Surrogate-model predictions

| Crystal | Symmetry | Case | Functional | Remark | Result |
|---|---|---|---|---|---|
| diamond cubic Si | Fd-3m | interstitial Na as a nearest neighbour of an extra Na atom between lattice sites | surrogate HSE06 | shallow levels aren't counted | E(+2/0) − E_VBM 0.98 eV |
| zinc-blende GaP | - | Cr_i-Li_i pair | estimated HSE06 | - | energy lowering upon pairing, Cr_i(0) + Li_i(+1) → Cr_i–Li_i(+1) 0.35 eV |
| rutile GeO2 | P42/mnm | one N atom in place of a host O atom with the Li interstitial as its nearest neighbour | estimated HSE06 | - | binding energy (positive if they attract) (Fermi level at the conduction band's bottom) 0.7 eV |
| diamond | - | interstitial Mo atoms in the +2 charge state | ML-predicted HSE06 | - | diffusion barrier 3.17 eV |
| WS2 | P63/mmc | molybdenum migration by the interstitial mechanism, bulk 2H, charge 0 | surrogate r2SCAN | - | migration enthalpy 1.25 eV |
| zinc-blende GaAs | - | nearest-neighbor pair of a Ga atom at an interstitial site and interstitial Co | estimated HSE06 | - | reaction energy gain for Co_i(+1) + Ga_i(+1) + 2 e⁻ → Co_i–Ga_i(0) 0.25 eV |
| zinc-blende InP | F-43m | Cd on In's site next to Si on P's site | ML-predicted HSE06 | - | binding energy when E_F lies at the conduction band's bottom -0.45 eV |
| bixbyite In2O3 | - | Ti substituting for In as a nearest neighbour of Cd at a site normally held by In | surrogate HSE06 | - | binding energy with the Fermi level at the conduction band's bottom 0.55 eV |